Cs₂HfBr₄F₂ in I4/mmm
functional: ML-HSE06 hybrid DFT
electronic permittivity: 2.8

Ac₂Hf₂O₇ in Fd3̄m
functional: ML-DFT (PBEsol)
electronic permittivity: 4.6

Cs₂PtH₆ in Fm3̄m
functional: ML-r2SCAN meta-GGA
electronic permittivity: 2.7

ErFe₃(GaO₃)₄ in R32
functional: ML-HSE06 hybrid DFT
electronic permittivity: 4.5

MgCdO2 in R-3m
functional: ML-r²SCANh
electronic permittivity: 4.0

HoBi2O4Br in P4/mmm
functional: ML-r2SCAN meta-GGA
electronic permittivity: 5.3

Ca₄Lu₆TaVO₁₈ in Iba2
functional: ML-r2SCAN meta-GGA
electronic permittivity by r2SCAN: 3.9

Y2CrF9 in P-3m1
functional: ML-r2SCAN meta-GGA
electronic permittivity: 2.1

SbSI in Pnma
functional: ML-HSE06 hybrid DFT
electronic permittivity: 9

Mn3NiGe16H32N8O16 in Fdd2
functional: ML-HSE06 hybrid DFT
electronic permittivity: 3.1

Na2Sn2S5 in C2/c
functional: ML-r²SCAN and r²SCAN+rVV10
electronic permittivity: 5.5

K₂LiBP₂ in Ibam
functional: ML-HSE06 hybrid DFT
electronic permittivity: 4.9